Estimated by a model fitted to DFT

CuGaSe$_{2}$(110) (I$\bar{4}$2d) on a K$_{2}$SiF$_{6}$(110) (Fm$\bar{3}$m) substrate was studied in surrogate r2SCAN+rVV10, where its ideal work of separation equals 0.3 J m-2.